Properties predicted by machine learning for possibly hypothetical materials (not calculations)

Calculations on BaAgP (P-6m2, hexagonal) with ML-r²SCAN+rVV10 yield a stiffness coefficient c13 of 30 GPa. With ML-DFT-r2SCAN, we obtain for BaSrLa2Zn4Ni2Pt2 (P-3m1) a stiffness coefficient c13 of 38 GPa. Calculations on Sr16NbCd32IrRh6 (P4/mmm, tetragonal) with ML-DFT-r2SCAN yield a stiffness coefficient c13 of 29 GPa. With ML-DFT-r2SCAN, we obtain for TaAs (Pnma, orthorhombic) a stiffness coefficient c13 of 123 GPa. Calculations on TaIn8Co2Ni3 (P4/mmm, tetragonal) with ML-DFT-r2SCAN yield a stiffness coefficient c13 of 77 GPa. With ML-DFT-r2SCAN, we obtain for Zr4PTe5 (C2/m) a stiffness coefficient c13 of 28 GPa. With ML-DFT-r2SCAN, we obtain for Sc2Pt3P2 (Pbam, orthorhombic) a stiffness coefficient c13 of 129 GPa. Calculations on Al2Ti3O9 (Pnma, orthorhombic) with ML-DFT-r2SCAN yield a stiffness coefficient c13 of 131 GPa.